Surrogate-model predictions

We ran ML-HSE06 on As in place of one Si atom paired with a B_Si substitution in α-quartz SiO2 (remark: shallow levels aren't counted) and found that its energy of the +1/0 transition above the valence band top is 0.73 eV.
When Mn substituting for Ga paired with W at a Ga site in β-Ga2O3 is calculated with estimated HSE06 (remark: shallow levels aren't counted), the +1/0 level relative to the VBM is 2.75 eV.
We ran ML-estimated HSE06 on the nearest-neighbour pair of Se substituting for N and substitutional Al on the B site in bulk hexagonal BN (remark: shallow levels aren't counted) and found that its transition level above valence band (+1/0) is 3.57 eV.
When the P_N-Ti_Ga complex in wurtzite GaN is calculated with estimated HSE06 (remark: shallow levels aren't counted), the +1/0 level relative to the VBM is 2.75 eV.
We ran surrogate HSE06 on the Ta_Cu-Y_Cu pair in cuprite Cu2O (remark: shallow levels aren't counted) and found that its position of the +2/+1 level above the VBM is 1.25 eV.
When the W_Be substitutional defect adjacent to substitutional Na on the Be site in wurtzite BeO is calculated with ML-predicted HSE06 (remark: shallow levels aren't counted), the transition level above valence band (-1/-2) is 8.37 eV.
We ran ML-predicted HSE06 hybrid DFT on interstitial vanadium paired with C at the O position in wurtzite OZn (No. 186) (remark: shallow levels aren't counted) and found that its transition level above valence band (+2/+1) is 1.92 eV.
We ran surrogate HSE06 on the P_Si-N_i complex in 3C-SiC (remark: shallow levels aren't counted) and found that its position of the +2/+1 level above the VBM is 0.3 eV.
We ran ML-HSE06 on the B_Si-Se_N complex in beta-Si3N4 (remark: shallow levels aren't counted) and found that its 0/-2 thermodynamic level (from VBM) is 5.37 eV.
When the Be_Al-Zn_Al complex in α-Al2O3 is calculated with estimated HSE06 (remark: shallow levels aren't counted), the -1/-2 level relative to the VBM is 1.85 eV.
When Be on Y's site next to Ga on Y's site in C-type Y2O3 is calculated with estimated HSE06 (remark: shallow levels aren't counted), the energy of the +1/0 transition above the valence band top is 1.26 eV.
When Si at a site normally held by Zr directly beside C on the Zr sublattice in monoclinic ZrO2 is calculated with surrogate HSE06 (remark: shallow levels aren't counted), the thermodynamic charge transition level (+1/0) from the valence band is 0.95 eV.
We ran ML-estimated HSE06 on one Ni atom in an interstitial position as a nearest neighbour of a single I atom replacing O in HfSiO4 (I41/amd) (remark: shallow levels aren't counted) and found that its ε(-1/-3) above the valence band maximum is 6.85 eV.
We ran ML-HSE on the complex formed by vanadium at an interstitial site and beryllium at an interstitial site in w-AlN (remark: shallow levels aren't counted) and found that its (+2/+1) CTL above the VBM is 3.15 eV.
When a single Sc atom replacing Ti in the first coordination shell of an extra Ni atom between lattice sites in anatase TiO2 (I41/amd) is calculated with surrogate HSE06 (remark: shallow levels aren't counted), the energy of the +2/+1 transition above the valence band top is 0.68 eV.
We ran ML-HSE06 on Lu replacing a Hf atom paired with a vacancy on the Hf site in ferroelectric orthorhombic HfO2 (remark: shallow levels aren't counted) and found that its ε(-1/-2) referenced to the valence band edge is 1.87 eV.